These calculated values have been blurred a little, so none is exact

With approximate HSE06, we obtain for a Ta_Hf substitution paired with a missing zirconium atom in Hf0.5Zr0.5O2 in hafnia's polar orthorhombic form, with Hf and Zr in alternate (001) planes (remark: Ta_Hf–v_Zr can rearrange into a lower defect; v_Zr can rearrange into a lower defect) a binding energy associated with Ta_Hf(+1) + v_Zr(-4) → Ta_Hf–v_Zr(-3) of 1.05 eV.

With approximate HSE06, we obtain for Sb on Si's site next to interstitial C in silicon a fixed-charge binding energy (q = +1) of 0.5 eV.

Calculations on a complex of germanium at a zirconium site and an extra, interstitial fluorine atom in monoclinic ZrO2 with approximate HSE06 (remark: Ge_Zr–F_i can rearrange into a lower defect; the host may rearrange around F_i(0); F_i can rearrange into a lower defect) yield a binding energy associated with Ge_Zr(0) + F_i(0) → Ge_Zr–F_i(0) of 0.71 eV.

Calculations on substitutional Y on the Al site paired with Mg on the Al sublattice at nearest-neighbour distance in alpha-Al2O3 (R-3c) with approximate HSE06 yield a charge-conserving binding energy for Mg_Al(0) + Y_Al(+1) → Mg_Al–Y_Al(+1) of 0.28 eV.

With approximate HSE06, we obtain for a nearest-neighbor pair of an O_i interstitial and an O interstitial in bixbyite Y2O3 a binding energy (attraction positive) for O_i(0) + O_i(0) → O_i–O_i(0) of 0.34 eV.

Calculations on a complex of a Li atom occupying a Ga site and substitutional O on the N sublattice in wurtzite GaN with approximate HSE06 yield a binding energy for E_F pinned at the valence band's top of 1.03 eV.

With approximate HSE06, we obtain for one Ge atom in place of a host Ga atom adjacent to the Ti-on-Ga substitution in beta-Ga2O3 a binding energy (positive if they attract) (Ge_Ga(+1) + Ti_Ga(+1) → Ge_Ga–Ti_Ga(+2)) of 0.02 eV.

Calculations on a nearest-neighbor pair of an extra, interstitial H atom and a Ta atom occupying a Hf site in polar orthorhombic HfO2 (Pca21) with approximate HSE06 (remark: some electrons of Ta_Hf–H_i(-6) may be the host's own; Ta_Hf–H_i(-6) may not be converged; some electrons of Ta_Hf(-5) may be the host's own; Ta_Hf(-5) may not be converged) yield a binding energy associated with Ta_Hf(-5) + H_i(-1) → Ta_Hf–H_i(-6) of 0.07 eV.

With approximate HSE06, we obtain for the 1NN complex of a single C atom replacing Ge with C on the Ge sublattice in germanium an association energy for C_Ge(0) + C_Ge(0) + 3 e⁻ → C_Ge–C_Ge(-3) of -0.69 eV.

With approximate HSE06, we obtain for N at an O site paired with a missing O atom in B1 MgO a binding energy of the +1 complex of 1.34 eV.

Calculations on the P_Si-V_Hf complex in hafnon, HfSiO4 with approximate HSE06 (remark: the host may rearrange around P_Si–v_Hf(+1); P_Si–v_Hf can rearrange into a lower defect) yield a complex binding energy for total charge +1 of 0.43 eV.

With approximate HSE06, we obtain for a complex of the Al monovacancy and the H interstitial at nearest-neighbour separation in wurtzite AlN (P63mc) (remark: v_Al can rearrange into a lower defect) a binding energy (positive if they attract) (Fermi level at the valence band's top) of 1.78 eV.

With approximate HSE06, we obtain for a magnesium atom occupying a titanium site paired with substitutional magnesium on the titanium sublattice in tetragonal SrTiO3 (remark: sensitive to the host's soft mode; the perfect host can distort, which the reference lacks; the host may rearrange around Mg_Ti–Mg_Ti(0); the host may rearrange around Mg_Ti(0)) a binding energy in the neutral charge state of 0.13 eV.

With approximate HSE06, we obtain for the first-neighbour pair formed by the O_i defect and H at an interstitial site in cubic In2O3 a complex binding energy for total charge -1 of 1.52 eV.

With approximate HSE06, we obtain for a complex of Mg on the Al sublattice and Mg occupying one Al site at nearest-neighbour separation in rhombohedral LaAlO3 (R-3c) (remark: the host may rearrange around Mg_Al–Mg_Al(+1)) an association energy for Mg_Al(0) + Mg_Al(+1) → Mg_Al–Mg_Al(+1) of 0.64 eV.

Calculations on the nearest-neighbour pair of Al occupying one Ga site and F at a site normally held by O in crystalline InGaZnO4, with Ga and Zn ordered in rows with approximate HSE06 yield a charge-neutral pair binding energy of 0.1 eV.

Calculations on the N-on-O substitution paired with the F_O substitutional defect at nearest-neighbour distance in bixbyite Sc2O3 with approximate HSE06 yield a binding energy (positive if they attract) (F_O(+1) + N_O(0) → F_O–N_O(+1)) of 0.2 eV.

Calculations on a Cl_C substitution next to a H atom at an interstitial site in 4H-SiC with approximate HSE06 yield an energy released by the reaction Cl_C(+1) + H_i(-1) → Cl_C–H_i(0) of 1.75 eV.

Calculations on the nearest-neighbour pair of substitutional La on the Ca site and a single La atom replacing Ca in fluorite CaF2 with approximate HSE06 yield a binding energy of the 0 complex of 0.79 eV.

Calculations on the P_Si-H_i pair in orthorhombic Si2N2O with approximate HSE06 yield a complex binding energy for total charge 0 of 1.42 eV.

Calculations on a C atom occupying a B site beside substitutional C on the B sublattice in bulk hexagonal BN with approximate HSE06 yield an energy released by the reaction C_B(-1) + C_B(0) → C_B–C_B(-1) of 0.27 eV.

With approximate HSE06, we obtain for a complex of W on the Mo site and a H atom at an interstitial site in bulk 2H-MoS2 a fixed-charge binding energy (q = +1) of -0.22 eV.

Calculations on Mg on Si's site next to interstitial O in beta-Si3N4 with approximate HSE06 (remark: Mg_Si–O_i(0) can rearrange into a lower defect; Mg_Si–O_i can rearrange into a lower defect) yield a binding energy (positive if they attract) (Mg_Si(0) + O_i(0) → Mg_Si–O_i(0)) of 1.48 eV.

Calculations on P replacing a C atom next to substitutional P on the C sublattice in diamond with approximate HSE06 (remark: P_C–P_C(0) has rearranged away from the named sites; the host may rearrange around P_C–P_C(0)) yield a binding energy for P_C(0) + P_C(0) → P_C–P_C(0) of 1.17 eV.

With approximate HSE06, we obtain for S on O's site next to Zr on Si's site in alpha-quartz SiO2 (P3221) (remark: some electrons of S_O–Zr_Si(-2) may be the host's own) a binding energy of the complex formed via S_O(0) + Zr_Si(-1) + e⁻ → S_O–Zr_Si(-2) of 1.62 eV.

Calculations on Na on Sn's site next to Na on Sn's site in litharge-type SnO with approximate HSE06 yield a binding energy (positive if they attract) (Na_Sn(-1) + Na_Sn(-1) → Na_Sn–Na_Sn(-2)) of -0.32 eV.

With approximate HSE06, we obtain for the Sn vacancy and Ta on the Sn sublattice on neighbouring sites in rutile SnO2 (remark: the host may rearrange around Ta_Sn–v_Sn(0); Ta_Sn–v_Sn can rearrange into a lower defect; v_Sn(0) can rearrange into a lower defect; the host may rearrange around v_Sn(0); v_Sn can rearrange into a lower defect) a binding energy (positive if they attract) (between neutral defects) of 2.72 eV.

With approximate HSE06, we obtain for P substituting for Si and a vacancy on the O sublattice on neighbouring sites in zircon-type ZrSiO4 a charge-conserving binding energy for P_Si(+1) + v_O(+2) → P_Si–v_O(+3) of -0.94 eV.

Calculations on Ga on the As sublattice as a nearest neighbour of B substituting for Ga in zinc-blende GaAs with approximate HSE06 (remark: B_Ga–Ga_As can rearrange into a lower defect) yield a binding energy with pair and constituents neutral of 0.23 eV.

With approximate HSE06, we obtain for the Si_La-Zr_La pair in hexagonal La2O3 a pair binding energy for a Fermi level at mid-gap of 0.55 eV.

Calculations on a vacancy of Zn next to interstitial H in zinc-blende ZnS (F-43m) with approximate HSE06 yield an equilibrium binding energy at the conduction band's bottom of -0.22 eV.